Surrogate-model predictions for materials that may not exist (not calculations).

Calculations on scandium disilicide (ScSi2) in Fddd, #70 with ML-r2SCAN, quasi-harmonic to first order yield a r²SCAN orientation-averaged coefficient of linear thermal expansion at 300 K of 11.5 ×10⁻⁶ K⁻¹. Calculations on a dilute Si solute in Ru in Fm-3m with ML-r2SCAN meta-GGA yield an impurity solution energy relative to its pure element of -0.69 eV.